{"formula": "CsH2PO4", "sg": "P21/m", "xc": "ML-r²SCAN", "r2SCAN band gap without spin-orbit coupling [eV]": 5.99}
{"formula": "PBr5", "sg": "C2/m, No. 12", "xc": "ML-r²SCAN", "r2SCAN band gap without spin-orbit coupling [eV]": 1.23}
{"formula": "C10H22Br4N2Pd", "sg": "P21/c, No. 14", "xc": "ML-r²SCAN", "r2SCAN band gap without spin-orbit coupling [eV]": 1.72}
{"formula": "SbCl5", "sg": "Fmmm", "xc": "ML-r²SCAN", "r2SCAN band gap without spin-orbit coupling [eV]": 1.91}
{"formula": "LaScN2", "sg": "R-3m, No. 166", "xc": "ML-r²SCAN", "r2SCAN band gap without spin-orbit coupling [eV]": 0.32}
{"formula": "Ca4MgSi2N6", "sg": "R32, No. 155", "xc": "ML-r²SCAN", "r2SCAN band gap without spin-orbit coupling [eV]": 3.22}
{"formula": "Mg2ICl3", "sg": "P-3m1", "xc": "ML-r²SCAN", "r2SCAN band gap without spin-orbit coupling [eV]": 5.14}
{"formula": "Al2SiSe6", "sg": "C2/c, No. 15", "xc": "ML-r²SCAN", "r2SCAN band gap without spin-orbit coupling [eV]": 2.08}